Machine-learning estimates, not calculations

orthorhombic Ni$_{3}$B (001) on top of orthorhombic Ba$_{2}$ZnAs$_{2}$ (110) by estimated r2SCAN+rVV10 (remark: this method failed a lab check: work of separation) -> interface separation energy 1.57 J m-2
tetragonal Ta$_{2}$Ni (211) on top of cubic KCl (100) by estimated r2SCAN+rVV10 (remark: this method failed a lab check: work of separation) -> interface separation energy 0.59 J m-2
P63/mmc Be(0001) on Fd-3m HfMo2(100) by estimated r2SCAN+rVV10 -> interface separation energy 3.83 J m-2
cubic VH$_{2}$ (110) on top of orthorhombic TiSi (110) by estimated r2SCAN+rVV10 -> interface separation energy 2.77 J m-2
antiperovskite Ti$_{3}$InN (100) on top of tetragonal LaCuOSe (100) by estimated r2SCAN+rVV10 (remark: this method failed a lab check: work of separation) -> interface separation energy 1.87 J m-2
cubic SnTe (111) on top of hexagonal CdSe (0001)B by estimated r2SCAN+rVV10 -> interface separation energy 0.78 J m-2
cubic SiC$_{2}$N$_{4}$ (110) on top of cubic SrTiO$_{3}$ (110) by estimated r2SCAN+rVV10 -> interface separation energy 1.02 J m-2
tetragonal K$_{2}$PdCl$_{4}$ (001) on top of rhombohedral Al$_{2}$O$_{3}$ (01$\bar{1}$2) by estimated r2SCAN+rVV10 -> interface separation energy 0.41 J m-2
hexagonal TaSi$_{2}$ (10$\bar{1}$0) on top of tetragonal CuGaS$_{2}$ (101) by estimated r2SCAN+rVV10 (remark: this method failed a lab check: work of separation) -> interface separation energy 1.73 J m-2
B1 KI (110) on top of rock-salt KH (100) by estimated r2SCAN+rVV10 -> interface separation energy 0.2 J m-2
Fm-3m Ag(110) on R-3m TlErS2(0001) by estimated r2SCAN+rVV10 (remark: this method failed a lab check: work of separation) -> interface separation energy 0.55 J m-2
Fm-3m LaMg3(100) on P-3m1 La2O3(01-11) by estimated r2SCAN+rVV10 (remark: this method failed a lab check: work of separation) -> interface separation energy 1.06 J m-2